These calculated values have been blurred a little, so none is exact

{"compound": "monoclinic hafnium dioxide", "space_group": "P21/c, #14", "system": "Si-Lu pair (Si_Hf–Lu_Hf)", "method": "approximate hybrid DFT (HSE06)", "remark": "the host may rearrange around Lu_Hf–Si_Hf(+1)", "E(+/0) - E_VBM [eV]": 0.53}
{"compound": "4H-carborundum", "system": "P-C pair (P_Si–C_Si)", "method": "approximate hybrid DFT (HSE06)", "E_CBM - E(+/-) [eV]": 0.3}
{"compound": "α-Al2O3", "space_group": "R-3c", "system": "C on Al's site next to C on Al's site", "method": "approximate hybrid DFT (HSE06)", "pairing energy for C_Al^{2+} + C_Al^{2+} -> (C_Al-C_Al)^{4+} (positive = bound) [eV]": 0.46}
{"compound": "wurtzite aluminium nitride", "system": "Zn-Y pair (Zn_Al–Y_Al)", "method": "approximate hybrid DFT (HSE06)", "E(0/-) - E_VBM [eV]": 0.9}
{"compound": "diamond-cubic Ge", "space_group": "Fd-3m", "system": "Bi on Ge's site next to P on Ge's site", "method": "approximate hybrid DFT (HSE06)", "pairing energy for p-type limit, EF = Ev (positive = bound) [eV]": -0.04}
{"compound": "β-gallia", "system": "migration of the Ge_Ga–V_Ga pair, -2 charge state", "method": "approximate DFT (r2SCAN)", "migration barrier along [0 1 0] [eV]": 3.46}
{"compound": "m-zirconium oxide", "system": "vacancy-Ge pair (V_Zr–Ge_Zr)", "method": "approximate hybrid DFT (HSE06)", "remark": "the host may rearrange around Ge_Zr–v_Zr(-2); the host may rearrange around v_Zr(-2); v_Zr can rearrange into a lower defect", "pairing energy for Ge_Zr^{0} + V_Zr^{2-} -> (Ge_Zr-V_Zr)^{2-} (positive = bound) [eV]": 0.97}
{"compound": "c-elemental silicon", "system": "Te-S pair (Te_Si–S_Si)", "method": "approximate hybrid DFT (HSE06)", "pairing energy for S_Si^{0} + Te_Si^{0} -> (S_Si-Te_Si)^{0} (positive = bound) [eV]": 2.43}
{"compound": "BN", "space_group": "P63/mmc", "system": "Al migration by the interstitial mechanism, hexagonal, charge +3", "method": "approximate hybrid DFT (HSE06)", "2D migration barrier in the (0 0 1) plane [eV]": 0.47}
{"compound": "ZrSiO4", "space_group": "I41/amd", "system": "C migration by the vacancy mechanism, zircon-type, on O's site, paired with a vacancy of O, charge 0", "method": "approximate DFT (r2SCAN)", "remark": "In r2SCAN a form with the empty site further from the guest, or the host further rearranged, lies up to 0.8 eV below the lowest compact form", "migration barrier along [1 0 0] [eV]": 2.2}
{"compound": "InGaAs2", "space_group": "P-4m2", "system": "O migration by the interstitial mechanism, ordered zinc-blende, charge 0", "method": "approximate DFT (r2SCAN)", "2D migration barrier in the (0 0 1) plane [eV]": 1.91}
{"compound": "wurtzite gallium(III) nitride", "space_group": "P63mc, #186", "system": "B-Al pair (B_Ga–Al_Ga)", "method": "approximate hybrid DFT (HSE06)", "pairing energy for Al_Ga^{0} + B_Ga^{+} -> (Al_Ga-B_Ga)^{+} (positive = bound) [eV]": 0.25}
{"compound": "rutile stannic oxide", "system": "diffusion of interstitial Co, +3 charge state", "method": "approximate hybrid DFT (HSE06)", "remark": "At the highest saddle the closed shell isn't the lowest electronic state; If the spin changes on the way, to 2 unpaired electrons, the barrier in r2SCAN could be as low as 1.11 eV; If the spin changes on the way, to 2 unpaired electrons, the barrier in HSE06 could be as low as 0.92 eV; If the spin changes on the way, to 4 unpaired electrons, the barrier in r2SCAN in the smaller cell could be as low as 1.18 eV", "migration barrier along [0 0 1] [eV]": 2.09}
{"compound": "beta-trisilicon tetranitride", "system": "C-B pair (C_N–B_Si)", "method": "approximate hybrid DFT (HSE06)", "E(2+/+) - E_VBM [eV]": 0.41}
{"compound": "cubic diamond (carbon)", "system": "O-Mg pair (O_C–Mg_C)", "method": "approximate hybrid DFT (HSE06)", "E(+/0) - E_VBM [eV]": 1.47}
{"compound": "rock salt zirconium mononitride", "system": "migration of the Ni_Zr–V_Zr pair", "method": "approximate DFT (r2SCAN)", "migration energy (Em) for three-dimensional transport [eV]": 3.16}